Compound & Symmetry & Case & Theory & VBM depth below vacuum [eV] \\
\hline
Fr4HgSb2 & R-3m & (0001) surface & ML-r²SCAN+rVV10 & 2.37 \\
orthorhombic LiGaSe$_{2}$ & - & (010) facet & ML-r²SCAN & 6.30 \\
MgNiW2O8 & P1 & (010) surface & ML-r²SCAN+U & 7.39 \\
GaAl$_{2}$Sb$_{3}$ & Cc, monoclinic & (010) facet & ML-r²SCAN & 4.98 \\
Li$_{2}$CdI$_{4}$ & Imma, orthorhombic & (101) facet & ML-r²SCAN+rVV10 & 6.23 \\
CuSrSbTe$_{3}$ & C222$_{1}$, orthorhombic & (011) facet & ML-r²SCAN+rVV10 & 4.86 \\
NaFeSCl$_{2}$ & Immm, orthorhombic & (101) facet & ML-r²SCAN & 6.19 \\
ScIn(BO$_{3}$)$_{2}$ & R$\bar{3}$, rhombohedral & (0001) facet & ML-r²SCAN & 6.32 \\